Machine-learning estimates, not calculations

compound	space group	case	method	remark	result
4H-SiC	P63mc	Ag on Si's site next to Be on C's site	surrogate DFT-HSE06	shallow levels aren't counted	transition level above valence band (+1/0) 0.44 eV
A-type La2O3	-	Te_O–O_i complex	ML-DFT-HSE06	shallow levels aren't counted	transition level above valence band (+6/+4) 0.7 eV
monoclinic ZrO2	-	Cl_O–Be_i complex	ML-estimated DFT-HSE06	shallow levels aren't counted	transition level above valence band (+5/+3) 0.26 eV
cubic MgO	Fm-3m	As_Mg–Sc_Mg complex	surrogate DFT-HSE06	shallow levels aren't counted	transition level above valence band (+3/+2) 2.05 eV
argutite (GeO2)	-	C_O–Sb_Ge complex	ML-DFT-HSE06	shallow levels aren't counted	transition level above valence band (+5/+3) 1.07 eV
rutile TiO2	P42/mnm	C on O's site next to interstitial Cl	ML-DFT-HSE06	shallow levels aren't counted	transition level above valence band (+3/+1) 2.57 eV
monoclinic HfO2	P21/c	Mn on Hf's site next to W on Hf's site	ML-DFT-HSE06	shallow levels aren't counted	transition level above valence band (+3/+2) 0.64 eV
cubic BAs	F-43m	Br on As's site next to Se on As's site	ML-DFT-HSE06	shallow levels aren't counted	transition level above valence band (+2/+1) 0.78 eV
cubic C	Fd-3m	Mg_C–Co_i complex	estimated DFT-HSE06	shallow levels aren't counted	transition level above valence band (+1/0) 1.6 eV
diamond cubic Si	-	Co_i–F_i complex	estimated DFT-HSE06	shallow levels aren't counted	transition level above valence band (+2/0) 0.26 eV
corundum (Al2O3)	-	Si_Al–Cu_i complex	ML-predicted DFT-HSE06	shallow levels aren't counted	transition level above valence band (+3/+2) 2.28 eV
low quartz (SiO2)	-	C_i–Fe_i complex	ML-predicted DFT-HSE06	shallow levels aren't counted	transition level above valence band (+1/0) 3.61 eV